Estimated by a model fitted to DFT

Crystal  Symmetry  System  Method  Result
Hf0.5Zr0.5O2 in hafnia's polar orthorhombic form, with Hf and Zr in alternate (001) planes  -  W on Hf's site next to interstitial N  ML-estimated HSE06  pair binding energy for a Fermi level at the host's own trapped hole's level -1.32 eV
monoclinic HfO2  -  Ta substituting for Hf paired with the Mn_Hf substitutional defect at nearest-neighbour distance  ML-HSE06  energy lowering upon pairing, Mn_Hf(-3) + Ta_Hf(0) → Mn_Hf–Ta_Hf(-3) 0.29 eV
β-Ga2O3  -  1NN complex of C at an interstitial site with interstitial Cu  surrogate HSE06  binding energy (positive if they attract) (C_i(+1) + Cu_i(+1) → C_i–Cu_i(+2)) -0.06 eV
4H-SiC  P63mc  substitutional Ba on the Si sublattice next to O replacing a C atom  ML-HSE06  binding energy (positive if they attract) (Ba_Si(-2) + O_C(0) → Ba_Si–O_C(-2)) 2.71 eV
baddeleyite (ZrO2)  -  single Hf atom replacing Zr with an extra Cr atom between lattice sites as its nearest neighbour  estimated HSE06  neutral-state association energy 0.06 eV
corundum (Al2O3)  -  complex formed by a selenium-for-oxygen substitution and an interstitial vanadium atom  estimated HSE  binding energy Eb (> 0 is attractive) for p-type limit, EF = Ev -1.93 eV
crystalline InGaZnO4, with Ga and Zn ordered in rows  -  Ti on Ga's site next to a vacancy of Ga  estimated HSE06  binding energy, neutral complex from neutral partners 2.03 eV
diamond cubic Si  Fd-3m  single Ni interstitial immediately neighbouring a single N interstitial  ML-predicted HSE06  neutral binding energy 0.76 eV
wurtzite AlN  -  Se substituting for N paired with As on the N sublattice at nearest-neighbour distance  ML-predicted HSE06  association energy for As_N(+1) + Se_N(+1) → As_N–Se_N(+2) -0.14 eV
h-BN  -  Sc on B's site next to Y on B's site  estimated HSE06  pair binding energy at total charge +1 0.95 eV
diamond-cubic Ge  Fd-3m  first-neighbour pair formed by an extra F atom between lattice sites and one Ag atom in place of a host Ge atom  ML-estimated HSE06  binding energy (positive if they attract) (Ag_Ge(-1) + F_i(-1) → Ag_Ge–F_i(-2)) 0.3 eV
wurtzite GaN  -  complex of substitutional Nb on the Ga site and a single As atom replacing N at nearest-neighbour separation  ML-estimated HSE06  binding energy of the +1 complex 0.36 eV